Surrogate-model predictions

HfO2 (Pca21), Al on Hf's site next to Si on O's site by estimated HSE06 (remark: shallow levels aren't counted) → (-2/-1) charge transition level below the CBM 2.28 eV
zinc-blende GaSb, C_i migration, charge state +2 by surrogate r²SCAN → migration barrier 0.76 eV
beta-Si3N4, Ge–Ga complex (GeSi–GaSi) by ML-HSE06 → binding energy Eb for neutral pair from neutral constituents (positive if bound) -0.02 eV
monoclinic ZrO2 (P21/c), Ta–Ba complex (TaZr–BaZr) by ML-estimated HSE06 (remark: shallow levels aren't counted) → (-1/+1) charge transition level above the VBM 1.43 eV
4H-SiC, C–Ag complex (C_i–Ag_C) by ML-predicted HSE06 (remark: shallow levels aren't counted) → (0/+1) charge transition level above the VBM 1.45 eV
fluorite-type NiSi2, Ni-vacancy-assisted migration of Ni-site Ag by surrogate r²SCAN → migration barrier 3.57 eV
anatase TiO2 (I41/amd), Al on Ti's site next to W on Ti's site by ML-HSE06 (remark: shallow levels aren't counted) → (+1/+2) charge transition level above the VBM 0.57 eV
cubic Y2O3 (Ia-3), Be–Fe complex (Be_i–Fe_Y) by estimated HSE06 → binding energy Eb for Fermi energy at the conduction band edge (positive if bound) 0.79 eV
HfZrO4 (Pc), In on Zr's site next to interstitial H, an ordered alloy by ML-HSE06 (remark: shallow levels aren't counted) → (0/+1) charge transition level above the VBM 0.46 eV
bixbyite In2O3 (Ia-3), Sr–Si complex (SrIn–SiIn) by ML-HSE06 → binding energy Eb for Si_In (q = +1) + Sr_In (q = 0) -> (Si_In–Sr_In) (q = +1) (positive if bound) 0.87 eV
InGaZnO4 (P2/m), Sn–Si complex (SnZn–SiZn), ordered alloy by surrogate HSE06 → binding energy Eb for neutral pair from neutral constituents (positive if bound) -0.16 eV
zinc-blende Si0.5Ge0.5, Na–Mg complex (Na_i–Mg_Si), ordered alloy by ML-predicted HSE06 (remark: shallow levels aren't counted) → (-1/0) charge transition level below the CBM 1.04 eV
diamond cubic Si (Fd-3m), Te on Si's site next to interstitial Co by ML-estimated HSE06 (remark: shallow levels aren't counted) → (+2/+3) charge transition level above the VBM 0.13 eV
theta-Al2O3, vacancy–Zn complex (VO–ZnAl) by surrogate HSE06 → binding energy Eb for Fermi energy at the conduction band edge (positive if bound) 1.05 eV
tetragonal SrTiO3 (I4/mcm), Al on Sr's site next to Ga on Ti's site by estimated HSE06 (remark: shallow levels aren't counted) → (0/+2) charge transition level below the CBM 2.95 eV
diamond (C), Ti–Mg complex (TiC–MgC) by estimated HSE06 → binding energy Eb for neutral pair from neutral constituents (positive if bound) 4.54 eV